All results below come from a machine-learned surrogate that estimates what the named method would give; none is a calculation or measurement. Some random noise has been added.

Applied to a vacancy decorated with two Ga on adjacent substitutional sites in diamond-cubic Ge (Fd-3m) (remark: all defects neutral), ML-estimated DFT-HSE06 gives the total vacancy-dopant binding energy as 1.2 eV.
For Hf on Al's site next to interstitial Mo in zinc-blende AlAs (F-43m), the Eb for neutral defects (energy cost of separating the pair) expected from ML-estimated DFT-HSE06 is about 1.2 eV.
At the ML-estimated DFT-HSE06 level, the E_b (neutral pair from neutral constituents, positive if bound) for the Zn_{Ga}–Sc_{i} center in CuAu-I ordered InGaAs2 (#115, ordered mixed crystal) is about 1.34 eV.
For one titanium atom in an interstitial position at the junction of a-HfO$_{1.22}$N$_{0.52}$ and SiGe(100) (remark: an idealized interface; a learned potential made the glass), the segregation energy per dopant atom at the ML-estimated DFT-r2SCAN level of theory is about -2.9 eV.
Evaluating the association energy (positive means attraction) for neutral pair from neutral constituents for Al on Ge's site next to Ca on Ge's site in diamond-cubic Ge (Fd-3m) with ML-estimated DFT-HSE06 gives 0.6 eV.
The ML-estimated DFT-HSE06 prediction for the E_bind (neutral defects, > 0 is attractive) of the Co_i–S_i center in cubic diamond (C) is 6.25 eV.
For the zirconium interstitial attached to a single InV defect in Ge (germanium) (remark: all defects neutral), the incremental interstitial binding energy expected from ML-estimated DFT-HSE06 is 2.4 eV.
The value we adopt for the ML-estimated DFT-r2SCAN impurity-modified work of separation of a layer of Au(111) on a substrate of zircon-type YVO$_{4}$(100) with 11.2 atoms/nm² of sulfur sandwiched between them (remark: not checked against measurements) is 0.14 J/m².
The ML-estimated DFT-r2SCAN segregation energy (negative when the best interface site is more stable than a site inside the semiconductor) for interstitial sodium at the plane of contact between TiAl and Si(100) (remark: an idealized interface) is -0.95 eV.
The binding energy (positive if they attract) (between neutral defects) for As(Se)-Ag(Zn) in ZnSe, according to ML-estimated DFT-HSE06, is about 0.77 eV.
Evaluating the binding energy of the complex (energy cost of separating the pair) for neutral defects for interstitial Au next to interstitial B in Si2N2O (Cmc21) with ML-estimated DFT-HSE06 gives 3.14 eV.
